Task: estimate the ML-r2SCAN+rVV10 result for Cu(111) on Sn-ended SrSnO3(010) (orthorhombic perovskite structure) (remark: this method failed a lab check).
Answer: work of separation 1.61 J/m²

Q: What does ML-r2SCAN+rVV10 give for Ir(001) on WSi2(001) (molybdenum disilicide structure) (remark: this method failed a lab check)?
A: The work of separation is 5.55 J/m².

Task: estimate the ML model of the study of adsorption in HSE06+D4 (starting from r2SCAN's structures) result for the (210) surface of BiPtO4 in Pna21.
Answer: adsorption energy of S by HSE06+D4 -0.55 eV

Q: What does ML-r2SCAN+rVV10 with HSE06 band edges give for Pd(111) on NaCl(110) (rock salt structure)?
A: The electron barrier is 3.08 eV.

Q: What does ML-r2SCAN meta-GGA give for B4 Mo1 O3 Sc4 in P-3m1?
A: The shear modulus is 154 GPa.

Task: estimate the ML-r2SCAN+rVV10 result for the TiS2/1L MoSSe (Se side down) junction.
Answer: unrelaxed work of separation 0.30 J/m²

Task: estimate the ML-r2SCAN meta-GGA result for amorphous Zr69Fe24Hf7 oxide (remark: a learned potential made the glass).
Answer: static dielectric constant 22.1

Q: What does ML-r2SCAN meta-GGA give for B1 Mn1 Nb1 in P-62m?
A: The formation energy is -0.47 eV/atom.

Task: estimate the ML-r2SCAN with HSE06 band edges result for Sr_{Tm} in O12 Tm6 U1 in R-3 (in the growth limit that most favours this defect) (remark: further charges may be stable).
Answer: formation energy with Fermi level in mid gap 1.00 eV

Task: estimate the ML-HSE06 hybrid DFT result for Lu3 O7 Ta1 in C222_1.
Answer: estimated band gap 5.04 eV

Task: estimate the ML-r2SCAN+rVV10 result for two-layer Bi2Se3 (remark: this method failed a lab check).
Answer: work of separation 0.287 J/m²

Task: estimate the ML-r2SCAN meta-GGA result for Ba1 Ca5 O9 Sr1 in R3c (temperature: 300).
Answer: mean lattice thermal conductivity with one isotope of each element at 300 K by the Boltzmann equation in r2SCAN 2.62 W/(m K)

Task: estimate the ML-r2SCAN+rVV10 result for Te4 Zn13 in R-3m.
Answer: bulk modulus 57 GPa

Task: estimate the ML-r2SCAN+rVV10 with HSE06 band edges result for monolayer MoS2 on NbS2 (remark: this method failed a lab check).
Answer: electron barrier 1.74 eV

Task: estimate the ML-RPBE result for the (01-15) surface of BaC6H in R3m.
Answer: adsorption energy of OH by RPBE -1.05 eV

Task: estimate the ML-DFT (PBEsol) result for Ag4 Sc5 Si6 in Immm.
Answer: shear modulus 61 GPa

Task: estimate the ML-r2SCAN meta-GGA result for As1 Cl1 F3 Rb1 in P-1.
Answer: electron effective mass 2.9 m_e

Task: estimate the ML model of a dielectric-dependent hybrid with spin–orbit coupling result for the β-AlIn0.25Ga0.75O3/β-Al0.5In0.5GaO3 heterojunction on β-Ga2O3(−201) (remark: this method failed a lab check).
Answer: electron barrier from the first layer into the second -0.53 eV

Task: estimate the ML-r2SCAN+rVV10 result for the (011) surface of CsRbAuP in P21/m.
Answer: ionization potential 1.67 eV

Q: What does ML-r2SCAN+rVV10 with HSE06 band edges give for the CaTiO3(100)/MgGeP2(001) heterojunction?
A: The valence offset (film less substrate) is -3.03 eV.

Q: What does ML-r2SCAN meta-GGA give for Al1 Ge1 in P2_13 (remark: without LO-TO splitting)?
A: The highest zone-center phonon is 310 cm-1.

Task: estimate the ML-HSE06 on a learned potential's paths result for Cr_{i} migration in Cr2 Li2 Se5 Sr1 in P2/c (ion charge: 2, path: the easiest).
Answer: migration barrier 0.86 eV

Q: What does ML-DFT (PBEsol) give for As1 Co1 Ga1 (1 0 0) in Pnma?
A: The work function is 4.72 eV.

Task: estimate the ML-r2SCAN meta-GGA result for the (21-1) surface of MnCu3Al2 in C2.
Answer: surface energy 1.54 J/m2